formula; symmetry; system; functional; remark; result
Re (0001) in contact with CaF2 (110); -; -; ML-r2SCAN+rVV10 with HSE06 band edges; -; electron barrier height 4.12 eV
interface of PbZr0.5Sn0.5O3 with PbZrO3 (substrate: BaSnO3(001)); -; -; an ML model of a dielectric-dependent hybrid with spin–orbit coupling; this method failed a lab check; CBM of PbZrO3 relative to PbSn0.5Zr0.5O3 0.21 eV
Hg10H24ClS2NaO5; C2, monoclinic; -; ML-r2SCAN and r2SCAN+rVV10; -; static dielectric constant κ 9.6
AgScTe2; P-421m, tetragonal; at T = 300 K; ML-r2SCAN+rVV10; -; κ_lat without phonon-isotope scattering 1.26 W m⁻¹ K⁻¹
Zr2PaBSe4O16; P4nc; -; ML-r2SCAN; -; static dielectric constant κ 11.9
InIr/a-ZrO2, with 7 O/nm² at the interface; -; -; ML-r2SCAN; "a learned potential made the glass; this method failed a lab check"; effective workfunction Φ_eff 5.04 eV
Ni7Al8La8Ge7; P6/mmm, hexagonal; -; ML-PBEsol; -; formation energy per atom -0.71 eV per atom
Nb3Si (110)/TiP2S6 (100) Schottky contact; -; -; ML-r2SCAN+rVV10 with HSE06 band edges; this method failed a lab check; electron barrier height 0.60 eV